Learned estimates of DFT results for possibly hypothetical materials:

With ML-r2SCAN with HSE06 band edges, we obtain for Fe3Pt on Si(110) (remark: this method failed a lab check) an electron injection barrier of 0.56 eV.
With ML-r2SCAN with HSE06 band edges, we obtain for TaC deposited on c-BN(110) (remark: this method failed a lab check) an electron injection barrier of 2.98 eV.
With ML-r2SCAN with HSE06 band edges, we obtain for Lu on 3C-SiC(001) (remark: this method failed a lab check) an electron injection barrier of 0.36 eV.
Calculations on HfMo2 deposited on H-terminated diamond(111) with ML-r2SCAN with HSE06 band edges (remark: this method failed a lab check) yield an electron injection barrier of 4.23 eV.